ML-r²SCAN+rVV10 gives CsNdZnTe3 (Cmcm, no. 63) (remark: without LO-TO splitting) a top zone-centre optical mode of 183 cm⁻¹.
an ML model of a dielectric-dependent hybrid+SOC gives the KTa0.5Sb0.5O3/K0.5Ag0.5TaO3 heterojunction (substrate: KNbO3(001)) (remark: this method failed a lab check) a valence band offset of the first layer with respect to the second layer of -0.62 eV.
ML-r²SCAN+U predicts that Ni5Al6O14 (Cmmm, no. 65) (remark: without LO-TO splitting) has a top zone-centre optical mode of 784 cm⁻¹.
ML-hybrid DFT (HSE06) gives TaRuAs (F-43m, no. 216) an estimated energy gap of 1.26 eV.
ML-r²SCAN+rVV10 gives trigonal CaMg2N2 (0001) grown on hexagonal Ti (0001) (remark: this method failed a lab check) an interface separation energy of 2.27 J m-2.
ML-r²SCAN+rVV10 with HSE06 band edges predicts that P42/mnm RuO2(100) on R-3m GaGeTe(0001) (remark: this method failed a lab check) has an electron injection barrier of 1.03 eV.
ML-DFT (r2SCAN) gives Tm2Ga7Ni2B11 (Pbam, no. 55) a mean linear CTE at 300 K of 9.4 ppm/K.
ML-r²SCAN+rVV10 gives amorphous Pb0.47In0.35Sn0.18O1.355 (remark: a learned potential made the glass) a ΔE_form of -1.60 eV atom⁻¹.
ML-hybrid DFT (HSE06) gives Sr9Cd3Br16Cl8 (C2/m, no. 12) an estimated energy gap of 4.47 eV.
ML-DFT (r2SCAN) predicts that a TaRh3/GaN (0001) stack has an interface energy E_int of 1.71 J m-2.
ML-DFT (r2SCAN) predicts that the (100) facet of Ba2CaRhO6 (Fm-3m, no. 225) (from the bulk band edges) has an ionization potential of 4.36 eV.
ML-r²SCAN+rVV10 predicts that CaY6HgTe9 (Fm-3m) has an E_form of -1.57 eV atom⁻¹.
ML-r²SCAN+rVV10 predicts that C2/m Nb2Se(001) on P4/ncc Sr3SiO5(110) (remark: this method failed a lab check) has an interface separation energy of 0.96 J m-2.
ML-DFT (r2SCAN) gives KCuPO4 (Imma, no. 74) an effective mass of holes of 5.5 m_e.
ML-r²SCAN+rVV10 with HSE06 band edges gives a film of tetragonal CuAl2 (211) on tetragonal La2O2Te (103), coincidence cell 2 (remark: this method failed a lab check) an electron injection barrier of 1.06 eV.
ML-DFT (r2SCAN) predicts that ScZrZnAl (P4mm) has an intrinsic resistivity at 300 K of 41.4 μΩ-cm.
ML-r²SCAN+rVV10 predicts that amorphous boron lanthanum oxynitride (La/(B+La) = 0.16, N/(N+O) = 0.63) (remark: a learned potential made the glass) has a modulus of elasticity of 97 GPa.
ML-r²SCAN, quasi-harmonic to first order predicts that Hf3BeAs2P2 (R-3m) has an αV/3 at 300 K (r2SCAN) of 8.8 ppm/K.
ML-r²SCAN+rVV10 with HSE06 band edges gives Ir (111) on V2O5 (001) (shcherbinaite structure) an electron injection barrier of 0.47 eV.
ML-r²SCAN+rVV10 with HSE06 band edges gives Ni (111) on CaZrO3 (001) (orthorhombic perovskite structure) an electron injection barrier of 1.94 eV.
ML-hybrid DFT (HSE06) gives Na6TaPO8 (P2/m, no. 10) an estimated energy gap of 5.12 eV.
ML-DFT (r2SCAN) gives Ho2Mg2Ge (Immm, no. 71) (remark: 4f levels left out) an estimated energy gap of 0.00 eV.
ML-HSE06+SOC gives GaP/Al0.0625Ga0.9375N on Al0.5Ga0.5N(0001) (remark: this method failed a lab check) a valence band offset of the first layer with respect to the second layer of 0.62 eV.
ML-DFT-PBEsol gives Ti10Cd2N3O4 (Pm, no. 6) an estimated energy gap of 0.00 eV.